| Compound | Functional | Remark | Result |
|---|---|---|---|
| NaTaO3/CaTiO3 on Ba0.5Pb0.5TiO3(001) | an ML model of a dielectric-dependent hybrid with spin–orbit coupling | this method failed a lab check | Ev(NaTaO3) - Ev(CaTiO3) -0.25 eV |
| β-Ga2O3/β-Ga1.75Al0.25O3 heterostructure (substrate: β-Sc2O3(−201)) | an ML model of a dielectric-dependent hybrid with spin–orbit coupling | this method failed a lab check | Ev(β-Ga2O3) - Ev(β-Al0.25Ga1.75O3) 0.00 eV |
| β-Ga2O3/β-In0.5Al1.5O3 heterostructure (substrate: β-Al0.5In0.25Ga1.25O3(001)) | an ML model of a dielectric-dependent hybrid with spin–orbit coupling | this method failed a lab check | Ev(β-Ga2O3) - Ev(β-Al1.5In0.5O3) 0.29 eV |
| SrHf0.75Ti0.25O3/BiScO3 on Ba0.5Sr0.5HfO3(001) | an ML model of a dielectric-dependent hybrid with spin–orbit coupling | this method failed a lab check | Ev(SrHf0.75Ti0.25O3) - Ev(BiScO3) -0.89 eV |
| NaTaO3/BiGaO3 heterostructure (substrate: Sr0.5Pb0.5TiO3(001)) | an ML model of a dielectric-dependent hybrid with spin–orbit coupling | this method failed a lab check | Ev(NaTaO3) - Ev(BiGaO3) -1.13 eV |
| NaSb0.75Ta0.25O3/PbZrO3 heterostructure (substrate: SrTiO3(001)) | an ML model of a dielectric-dependent hybrid with spin–orbit coupling | this method failed a lab check | Ev(NaTa0.25Sb0.75O3) - Ev(PbZrO3) -1.64 eV |
| Ba0.5Sr0.5Sn0.5Ti0.5O3/KNbO3 heterostructure (substrate: NdScO3(001)) | an ML model of a dielectric-dependent hybrid with spin–orbit coupling | this method failed a lab check | Ev(Ba0.5Sr0.5Sn0.5Ti0.5O3) - Ev(KNbO3) -0.34 eV |
| BiSc0.25Ga0.75O3/KTaO3 heterostructure (substrate: SrSn0.5Ti0.5O3(001)) | an ML model of a dielectric-dependent hybrid with spin–orbit coupling | this method failed a lab check | Ev(BiGa0.75Sc0.25O3) - Ev(KTaO3) 0.81 eV |
| β-Al0.25In0.25Ga1.5O3/β-Al1.5In0.25Ga0.25O3 on β-AlGaO3(001) | an ML model of a dielectric-dependent hybrid with spin–orbit coupling | this method failed a lab check | Ev(β-Al0.25In0.25Ga1.5O3) - Ev(β-Al1.5In0.25Ga0.25O3) 0.32 eV |
| BiLuO3/K0.5Na0.5NbO3 on La0.5Y0.5Ga0.25Sc0.75O3(001) | an ML model of a dielectric-dependent hybrid with spin–orbit coupling | this method failed a lab check | Ev(BiLuO3) - Ev(K0.5Na0.5NbO3) 0.95 eV |
| SrZrO3/BaSn0.75Hf0.25O3 heterostructure (substrate: KTaO3(001)) | an ML model of a dielectric-dependent hybrid with spin–orbit coupling | this method failed a lab check | Ev(SrZrO3) - Ev(BaHf0.25Sn0.75O3) 0.13 eV |
| BiScO3/PbTi0.75Zr0.25O3 heterostructure (substrate: SrTiO3(001)) | an ML model of a dielectric-dependent hybrid with spin–orbit coupling | this method failed a lab check | Ev(BiScO3) - Ev(PbZr0.25Ti0.75O3) -0.09 eV |
| LaAl0.75Sc0.25O3/KTaO3 on NdGaO3(001) | an ML model of a dielectric-dependent hybrid with spin–orbit coupling | this method failed a lab check | Ev(LaAl0.75Sc0.25O3) - Ev(KTaO3) 0.22 eV |
| KTaO3/BiInO3 heterostructure (substrate: KNbO3(001)) | an ML model of a dielectric-dependent hybrid with spin–orbit coupling | this method failed a lab check | Ev(KTaO3) - Ev(BiInO3) -0.87 eV |
| β-Ga2O3/β-AlGaO3 on β-Al0.25In0.5Ga1.25O3(001) | an ML model of a dielectric-dependent hybrid with spin–orbit coupling | this method failed a lab check | Ev(β-Ga2O3) - Ev(β-AlGaO3) 0.12 eV |
| β-Al0.75Ga1.25O3/β-Al1.5Ga0.5O3 on β-Al0.5In0.25Ga1.25O3(001) | an ML model of a dielectric-dependent hybrid with spin–orbit coupling | this method failed a lab check | Ev(β-Al0.75Ga1.25O3) - Ev(β-Al1.5Ga0.5O3) 0.24 eV |
| β-AlGaO3/β-AlIn0.5Ga0.5O3 on β-Al0.5Ga1.5O3(−201) | an ML model of a dielectric-dependent hybrid with spin–orbit coupling | this method failed a lab check | Ev(β-AlGaO3) - Ev(β-AlIn0.5Ga0.5O3) -0.48 eV |
| Pb0.5Ba0.5ZrO3/LaIn0.25Sc0.75O3 heterostructure (substrate: NdScO3(001)) | an ML model of a dielectric-dependent hybrid with spin–orbit coupling | this method failed a lab check | Ev(Ba0.5Pb0.5ZrO3) - Ev(LaSc0.75In0.25O3) 0.60 eV |
| PbSnO3/Pb0.5Ba0.5ZrO3 heterostructure (substrate: SrTiO3(001)) | an ML model of a dielectric-dependent hybrid with spin–orbit coupling | this method failed a lab check | Ev(PbSnO3) - Ev(Ba0.5Pb0.5ZrO3) -0.19 eV |
| LaSc0.5Al0.5O3/KNb0.75Ta0.25O3 heterostructure (substrate: La0.5Y0.5ScO3(001)) | an ML model of a dielectric-dependent hybrid with spin–orbit coupling | this method failed a lab check | Ev(LaAl0.5Sc0.5O3) - Ev(KTa0.25Nb0.75O3) -0.16 eV |
| BaTi0.5Ge0.5O3/Ba0.5Sr0.5HfO3 on SrHf0.75Ti0.25O3(001) | an ML model of a dielectric-dependent hybrid with spin–orbit coupling | this method failed a lab check | Ev(BaTi0.5Ge0.5O3) - Ev(Ba0.5Sr0.5HfO3) 0.62 eV |
| CaTi0.25Sn0.75O3/Sr0.5Pb0.5Zr0.75Ti0.25O3 heterostructure (substrate: NaNbO3(001)) | an ML model of a dielectric-dependent hybrid with spin–orbit coupling | this method failed a lab check | Ev(CaSn0.75Ti0.25O3) - Ev(Sr0.5Pb0.5Zr0.75Ti0.25O3) -1.61 eV |
| SrZrO3/Sr0.5Pb0.5Hf0.75Ge0.25O3 heterostructure (substrate: NdScO3(001)) | an ML model of a dielectric-dependent hybrid with spin–orbit coupling | this method failed a lab check | Ev(SrZrO3) - Ev(Sr0.5Pb0.5Hf0.75Ge0.25O3) -1.24 eV |
| SrHfO3/Y0.5La0.5LuO3 heterostructure (substrate: SrZr0.25Sn0.75O3(001)) | an ML model of a dielectric-dependent hybrid with spin–orbit coupling | this method failed a lab check | Ev(SrHfO3) - Ev(La0.5Y0.5LuO3) -1.03 eV |
| BaTiO3/Ba0.5Sr0.5HfO3 on PbZr0.75Sn0.25O3(001) | an ML model of a dielectric-dependent hybrid with spin–orbit coupling | this method failed a lab check | Ev(BaTiO3) - Ev(Ba0.5Sr0.5HfO3) 0.87 eV |
| β-Ga2O3/β-In0.5Al1.5O3 heterostructure (substrate: β-AlIn0.25Ga0.75O3(001)) | an ML model of a dielectric-dependent hybrid with spin–orbit coupling | this method failed a lab check | Ev(β-Ga2O3) - Ev(β-Al1.5In0.5O3) 0.23 eV |
| β-Ga0.5Al1.5O3/β-Ga1.25Al0.75O3 heterostructure (substrate: β-Al1.5In0.25Ga0.25O3(001)) | an ML model of a dielectric-dependent hybrid with spin–orbit coupling | this method failed a lab check | Ev(β-Al1.5Ga0.5O3) - Ev(β-Al0.75Ga1.25O3) -0.22 eV |
| La0.5Bi0.5Al0.75Sc0.25O3/YAlO3 heterostructure (substrate: SrTiO3(001)) | an ML model of a dielectric-dependent hybrid with spin–orbit coupling | this method failed a lab check | Ev(La0.5Bi0.5Al0.75Sc0.25O3) - Ev(YAlO3) 0.51 eV |
| CaSnO3/Pb0.5Sr0.5HfO3 heterostructure (substrate: BiAl0.75Lu0.25O3(001)) | an ML model of a dielectric-dependent hybrid with spin–orbit coupling | this method failed a lab check | Ev(CaSnO3) - Ev(Sr0.5Pb0.5HfO3) -1.75 eV |
| K0.5Na0.5Ta0.25Nb0.75O3/CaSnO3 heterostructure (substrate: La0.5Y0.5ScO3(001)) | an ML model of a dielectric-dependent hybrid with spin–orbit coupling | this method failed a lab check | Ev(K0.5Na0.5Ta0.25Nb0.75O3) - Ev(CaSnO3) 0.81 eV |
| Pb0.5Ca0.5SnO3/Ag0.5K0.5NbO3 heterostructure (substrate: NdGaO3(001)) | an ML model of a dielectric-dependent hybrid with spin–orbit coupling | this method failed a lab check | Ev(Ca0.5Pb0.5SnO3) - Ev(K0.5Ag0.5NbO3) 0.38 eV |
| SrSn0.5Zr0.5O3/Pb0.5Ba0.5SnO3 heterostructure (substrate: Ba0.5Pb0.5SnO3(001)) | an ML model of a dielectric-dependent hybrid with spin–orbit coupling | this method failed a lab check | Ev(SrZr0.5Sn0.5O3) - Ev(Ba0.5Pb0.5SnO3) -0.52 eV |